formula  symmetry  theory  result
Bi1 Ga2 Ir1 O8 (010) surface  Cmmm  an ML model of the study of adsorption in HSE06 (starting from r2SCAN+rVV10's structures)  adsorption energy E_ads of CO calculated with the HSE06 hybrid functional -0.52 eV
Bi5 Hf1 Y4  I4/mmm  ML-r²SCAN  bare plasma frequency ω_pl 2.58 eV